Machine-learning estimates, not calculations

| crystal | functional | interfacial work of separation [J/m2] |
|---|---|---|
| Pm-3m NiAl(110)/C2/m Nb₆C₅(11-1) junction | ML-r2SCAN+rVV10 | 2.9 |